Estimates, from a fitted model

# ML-estimated formation enthalpy [eV atom⁻¹]; ML-estimated Debye temperature θ_D [K]; ML-estimated highest phonon frequency [cm⁻¹]; ML-estimated bulk modulus [GPa]
KAgPd4: -0.08 270 244 106
Ta21S8: -0.58 280 401 204
AlAg3: -0.09 230 226 103
DySbSe: -1.50 240 192 75
Al2Co: -0.40 580 397 131
PbH2: 0.23 140 1806 17.8
MgSiF6: -3.67 510 736 26.4
GeCl2: -0.91 180 310 19.2